# ML estimates for materials that may not exist (not calculations)

ML-r2SCAN+rVV10 with HSE06 band edges predicts that cubic C (111) on top of tetragonal SrAu₂O₄ (112), coincidence cell 2 has a valence-band edge of the film above that of the substrate of 0.25 eV.

ML-r2SCAN+rVV10 with HSE06 band edges gives Fm-3m BaO(100) on I41/a AgTcO4(001) a valence-band edge of the film above that of the substrate of 1.49 eV.

ML-r2SCAN+rVV10 with HSE06 band edges gives hexagonal Na₃As (0001) on top of orthorhombic Rb₂PtS₂ (011) a valence-band edge of the film above that of the substrate of 1.03 eV.

ML-r2SCAN+rVV10 with HSE06 band edges predicts that rhombohedral GeTe (112̄0) on top of orthorhombic Sr₂Ta₂O₇ (010), coincidence cell 2 has a valence-band edge of the film above that of the substrate of 3.28 eV.